Values estimated by a neural network for real and hypothetical materials (not calculations).

* HfEr2S5 in Pnma, substitutional Zn impurity at the Er site: ML-HSE (remark: further charges may be stable; 4f levels left out) transition level above valence band (0/-1) 0.23 eV
* Ba5N in Cmmm, (1 5 0) face: ML-r²SCAN surface energy 0.24 J/m²
* LaSi2 on c-BN(001): ML-r²SCAN interface energy 3.06 J/m²
* ZrFe2O5 in C2/c, (1 1 -2) face, from the bulk band edges: ML-r2SCAN+U ionization potential 7.01 eV
* Pb4Rh4Pt3Mg5Sm3 in P4/mmm: ML-r²SCAN formation energy -0.66 eV per atom
* PdMnZr2 in P4/mmm, (Zr_Mn + Mn_Zr) defect complex, charge: 0: ML-r²SCAN energy to exchange two nearby atoms 0.83 eV
* C in P63/mmc, Si in dilute solid solution: ML-r2SCAN+rVV10 heat of solution from its element 4.62 eV
* Sc3NTe2 in C2/m: ML-r2SCAN+rVV10 formation energy -1.50 eV per atom
* CrCo3Na4O8 in R-3m: ML-r2SCAN+U predicted band gap 2.26 eV
* ZrCu3Te4 in P-43m: ML-r2SCAN+rVV10, quasi-harmonic to first order mean linear thermal expansion at 300 K by r2SCAN 13.3 10⁻⁶/K
* Rb3CsLi2Rh2F12 in R3m: ML-r2SCAN, quasi-harmonic to first order mean linear thermal expansion at 300 K by r2SCAN 31.5 10⁻⁶/K
* Cu2SrO3 in Pmmn, (1 0 0) face, from the bulk band edges: ML-HSE ionization potential 5.12 eV
* Ba0.5Sr0.5ZrO3/YLuO3 on K0.5Ag0.5TaO3(001): an ML model of a dielectric-dependent hybrid + SOC (remark: this method failed a lab check) electron barrier from the first layer into the second 1.79 eV
* FeSiB in C2/m, (1 1 -1) face: ML-r²SCAN surface energy 1.79 J/m²
* Ti(0001) deposited on KTaO3(110): ML-r2SCAN+rVV10 with HSE06 band edges electron barrier -0.36 eV
* Ti5Al2C3(0001) covered by Ca2Ga2O5(010): ML-r2SCAN+rVV10 (remark: this method failed a lab check) work of separation 3.77 J/m²